$\mathrm{S_{Li}}$ in Li$_2$PbS$_2$ [P$\bar{3}$m1, trigonal] was studied in ML-r2SCAN+rVV10 with HSE06 band edges (remark: further charges may be stable), where its (+1/0) donor level above the valence band equals 0.7 eV.
Within ML-r2SCAN with HSE06 band edges, $\mathrm{H_{O}}$ in Ga$_3$TiO$_6$ [C2, monoclinic] (remark: further charges may be stable) is found to have a (0/-1) acceptor level above the valence band of 1.6 eV.
Within ML-r2SCAN+rVV10, a neutral Te vacancy in Bi2Sn2Te5 [P-3m1] (Te-rich) is found to have an energy of formation of 1.8 eV.
A (102)-oriented surface of Sc$_9$Ta$_3$C$_6$N$_2$ [Fddd, orthorhombic] was studied in ML-DFT-r2SCAN, where its work function Φ equals 3.2 eV.